Within ML-r2SCAN with HSE06 band edges, a ZrSi contact to c-BN(110) (remark: this method failed a lab check) is found to have a barrier height ΦBn of 3.08 eV.
HfOs on AlGaN2(000-1) was studied in ML-r2SCAN with HSE06 band edges (remark: this method failed a lab check), where its barrier height ΦBn equals 1.90 eV.
a ZrPt3 contact to diamond(110) was studied in ML-r2SCAN with HSE06 band edges (remark: this method failed a lab check), where its barrier height ΦBn equals 4.22 eV.
Within ML-r2SCAN with HSE06 band edges, an YGa6 contact to 6H-SiC(0001) (remark: this method failed a lab check) is found to have a barrier height ΦBn of 0.91 eV.